| crystal | symmetry | system | theory | phononic part of the thermal conductivity [W/m-K] |
|---|---|---|---|---|
| BaCa5O6 | C2/m | at 300 K | ML-DFT (r2SCAN) | 3.7 |